Estimated by a model fitted to DFT

1. zinc-blende SiGe, complex of Sb replacing a Si atom and a Cu_i interstitial, an ordered alloy: ML-HSE06 stabilization energy of the pair in Sb_Si(+1) + Cu_i(-1) → Sb_Si–Cu_i(0) 0.53 eV
2. monoclinic ZrO2, Sb at a Zr site next to interstitial Be: ML-predicted HSE06 binding energy (positive if they attract) (Sb_Zr(+1) + Be_i(+2) → Sb_Zr–Be_i(+3)) -0.18 eV
3. zinc-blende ZnS, nearest-neighbor pair of an extra, interstitial Cl atom and As at a S site: surrogate HSE06 binding energy (positive if they attract) (Fermi level at the valence band's top) 0.41 eV
4. h-BN, Si on B's site next to Sr on B's site: ML-estimated HSE06 Fermi-level-dependent binding energy at the valence band's top 0.2 eV
5. rutile SnO2, first-neighbour pair formed by a vacant Sn site and a single I atom replacing O: ML-HSE06 pair binding energy (I_O(+1) + v_Sn(0) → I_O–v_Sn(+1)) 4.19 eV
6. antiferrodistortive SrTiO3, K on the Sr sublattice immediately neighbouring a vacancy left by a missing Sr atom: surrogate HSE06 pair binding energy at total charge 0 0.22 eV
7. Si (elemental silicon), complex of a substitutional vanadium dopant and Co at an interstitial site: ML-estimated HSE06 hybrid DFT pairing energy for vanadium_{Si}′ + Coᵢ• → (vanadium_{Si}–Coᵢ)× (isolated defects minus complex) 0.97 eV
8. wurtzite AlN, C occupying one Al site in the first coordination shell of Na at an interstitial site: surrogate HSE06 binding energy for C_Al(-3) + Na_i(-1) → C_Al–Na_i(-4) 3.71 eV
9. wurtzite ZnO in P63mc, complex of one Ag atom in place of a host Zn atom and Br occupying one O site at nearest-neighbour separation: ML-estimated HSE06 neutral-state association energy 2.21 eV
10. monoclinic Ga2O3, Br substituting for O immediately neighbouring substitutional Cu on the Ga site: ML-estimated HSE06 pair binding energy for a Fermi level at the conduction band's bottom 1.58 eV
11. ZrSiO4 in I41/amd, vacancy on the Si sublattice and the Mo_Si substitutional defect side by side: surrogate HSE06 binding energy, neutral complex from neutral partners 3.27 eV
12. baddeleyite-type HfO2, nearest-neighbour configuration of an interstitial F atom and an extra Na atom between lattice sites: surrogate HSE06 neutral complex dissociation energy 4.9 eV
13. Hf0.5Zr0.5O2 in hafnia's polar orthorhombic form, with Hf and Zr in alternate (001) planes, nearest-neighbour configuration of B at a site normally held by Hf and a single Ta atom replacing Hf: estimated HSE06 binding energy of the complex formed via B_Hf(-1) + Ta_Hf(0) → B_Hf–Ta_Hf(-1) 0.26 eV
14. α-quartz GeO2 in P3121, I_O-P_Ge complex: ML-HSE06 binding energy (attraction positive) for I_O(0) + P_Ge(+1) + e⁻ → I_O–P_Ge(0) 2.06 eV
15. germanium, nearest-neighbor pair of Br replacing a Ge atom and Al on the Ge site: estimated HSE06 binding energy (positive if they attract) (Al_Ge(-1) + Br_Ge(+3) → Al_Ge–Br_Ge(+2)) 1.34 eV
16. orthorhombic Si2N2O, first-neighbour pair formed by the La_Si substitutional defect and P on the Si sublattice: ML-predicted HSE06 binding energy associated with La_Si(0) + P_Si(+1) → La_Si–P_Si(+1) 0.72 eV
17. beta-Si3N4, complex of a Te_N substitution and a vacant Si site: estimated HSE06 binding energy (attraction positive) for Te_N(+1) + v_Si(-3) → Te_N–v_Si(-2) 5.06 eV
18. InGaZnO4 in P2/m, Hf_Zn-Ti_In complex, an ordered alloy: ML-estimated HSE06 stabilization energy of the pair in Hf_Zn(+2) + Ti_In(+1) → Hf_Zn–Ti_In(+3) -0.36 eV
19. zinc-blende ZnTe, complex of Cl occupying one Te site and the S-on-Te substitution at nearest-neighbour separation: surrogate HSE06 binding energy of the neutral pair 0.18 eV
20. fluorite CaF2, Be at a Ca site next to a V_F vacancy: ML-estimated HSE06 defect-pair binding energy for Be_Ca(+1) + v_F(+1) → Be_Ca–v_F(+2) 0.16 eV
21. zinc-blende CdTe, I substituting for Te with the Ag_Cd substitutional defect as its nearest neighbour: ML-estimated HSE06 binding energy (attraction positive) for Ag_Cd(-1) + I_Te(+1) → Ag_Cd–I_Te(0) 0.5 eV
22. 4H-SiC, nearest-neighbour pair of Bi occupying one Si site and the C-on-Si substitution: ML-predicted HSE06 binding energy when E_F lies at the valence band's top 0.27 eV
23. cubic BAs, Na at a site normally held by B and substitutional Si on the As site on neighbouring sites: ML-HSE06 charge-conserving binding energy for Na_B(0) + Si_As(-1) + 2 h⁺ → Na_B–Si_As(+1) 0.89 eV
24. α-Al2O3, Zr_Al-Na_i complex: ML-estimated HSE06 binding energy (positive if they attract) (Zr_Al(-1) + Na_i(0) → Zr_Al–Na_i(-1)) 1.8 eV
25. bixbyite Sc2O3, complex of the N-on-O substitution and the W-on-Sc substitution at nearest-neighbour separation: ML-HSE06 binding energy (Fermi level at the conduction band's bottom) 0.08 eV
26. wurtzite GaN, Ba_Ga-Hf_Ga complex: estimated HSE06 binding energy (positive if they attract) (Ba_Ga(-1) + Hf_Ga(+1) → Ba_Ga–Hf_Ga(0)) 0.59 eV
27. bulk 2H-WS2, missing sulfur atom paired with a Cl_i interstitial: surrogate HSE06 charge-neutral pair binding energy 1.89 eV
28. bixbyite In2O3 in Ia-3, Ba in place of one In atom paired with Be at an In site: ML-HSE06 binding energy (Fermi level at the conduction band's bottom) 0.21 eV
29. rhombohedral LaAlO3, nearest-neighbour configuration of Mg at a site normally held by La and substitutional Na on the Al site: ML-HSE06 complex binding energy, Mg_La(-1) + Na_Al(-2) → Mg_La–Na_Al(-3) 0.13 eV
30. rock-salt MgO, Ga at a Mg site next to a Nb_Mg substitution: surrogate HSE06 binding energy (positive if they attract) (Ga_Mg(0) + Nb_Mg(0) → Ga_Mg–Nb_Mg(0)) 0.83 eV
31. 2H-MoS2, Si on S's site next to interstitial Li: ML-estimated HSE06 complex binding energy, Si_S(-1) + Li_i(+1) → Si_S–Li_i(0) 0.59 eV
32. cuprite Cu2O, nearest-neighbour configuration of the O monovacancy and Y occupying one Cu site: estimated HSE06 association energy for Y_Cu(0) + v_O(0) → Y_Cu–v_O(0) 0.37 eV